Estimated by a model fitted to DFT

[ML-estimated r2SCAN+rVV10] film of Ag (111) [Fm-3m] on Y₄C₅ (110) [Pbam]: work of separation = 1.71 J/m²